Q: What does ML-r²SCAN+rVV10 give for Pd(111) in contact with Mo-terminated MoC(0001) (tungsten carbide type) (remark: this method failed a lab check)?
A: The reversible work per unit area to separate the interface into two free surfaces is 5.07 J/m2.

Q: What does ML-DFT (r2SCAN) give for the (010) surface plane of BiSbTe6As2 (space group C2)?
A: The E_vac − E_VBM is 4.99 eV.

Q: What does ML-r²SCAN+U give for NaInWF6 (space group P-31c)?
A: The average electron effective mass is 24.6 mₑ.

Q: What does ML-r²SCAN+rVV10 give for the (101) surface plane of Ba9Y2S12 (space group C2/m) (from the bulk band edges)?
A: The E_vac − E_VBM is 4.68 eV.

Q: What does ML-r²SCAN+rVV10 with HSE06 band edges give for YPt3(111) (Pm-3m) on a CsCl(110) (Pm-3m) substrate (remark: this method failed a lab check)?
A: The electron barrier height is 2.44 eV.

Q: What does ML-HSE06 with spin–orbit coupling give for In0.75Ga0.25As0.3125P0.6875/GaAs0.0625Sb0.9375 on InP(001) (remark: this method failed a lab check)?
A: The valence band discontinuity ΔE_v (positive if higher in the first layer) is -1.02 eV.

Task: estimate the ML model of a dielectric-dependent hybrid with spin–orbit coupling result for the Y0.5La0.5ScO3/KTaO3 heterojunction, strained to Ba0.5Sr0.5Zr0.25Ti0.75O3 (001) (remark: this method failed a lab check).
Answer: conduction band discontinuity ΔE_c (positive if higher in the second layer) -2.60 eV

Q: What does ML-r²SCAN+rVV10 give for InNbO3 (space group Pca21)?
A: The bulk modulus is 53 GPa.

Task: estimate the ML-DFT (r2SCAN) result for Li8Sn7GeS8 (space group Pna21).
Answer: modulus of rigidity (G) 18.0 GPa

Q: What does ML-r²SCAN+rVV10 give for monolayer SnO on Al(111)?
A: The ideal work of separation (unrelaxed) is 0.46 J/m2.

Q: What does ML-r²SCAN+rVV10 with HSE06 band edges give for NiPS3(001) (C2/m) deposited on BaCu2O2(001) (I41/amd), coincidence cell 2?
A: The valence band discontinuity ΔE_v (positive if higher in the film) is -1.25 eV.

Q: What does ML-r²SCAN+rVV10 give for CsGa3Te4 (space group P2/m)?
A: The average electron effective mass is 0.38 mₑ.

Task: estimate the ML-DFT (r2SCAN) result for Mg2Rh2O5 (space group Cmcm).
Answer: predicted E_g 1.43 eV

Task: estimate the ML-r²SCAN with HSE06 band edges result for a NbCo2Ga contact to InGaAs2(001) (remark: this method failed a lab check).
Answer: electron barrier height -0.14 eV

Q: What does ML-DFT (r2SCAN) give for Al2Zr2O7 (space group Fd-3m)?
A: The bulk modulus is 238 GPa.

Task: estimate the ML-hybrid DFT (HSE06) result for Sr2La2MnTc3O12 (space group C2).
Answer: high-frequency dielectric constant ε_∞ 7.06